formula	space group	theory	result
tetragonal Ba2CoCuC (barium cobalt copper carbide)	P4/mmm	ML-r²SCAN	largest spin moment within a sphere 1.2 μB
trigonal Cu3 Mg2 Pd1 Pt1 Ti1	P31m	ML-r²SCAN	states at Fermi level 0.50 per eV per atom
triclinic Hf2ZrTi3O12 (hafnium zirconium titanium oxide)	P-1	ML-r²SCAN	estimated least direct gap slope with log volume -1.0 eV
Pt2YZn	Pmmn	ML-r²SCAN	reflectance (450 nm) 51 %